Estimated by a model fitted to DFT

Task: estimate the ML-estimated r2SCAN+rVV10 result for a film of fcc Pb(111) on tetragonal Ba2Nb5O9(001).
Answer: interface separation energy 0.86 J/m2

Task: estimate the ML-estimated r2SCAN+rVV10 result for a film of orthorhombic Sr2PdO3(001) on trigonal Pd3P2S8(0001).
Answer: interface separation energy 0.3 J/m2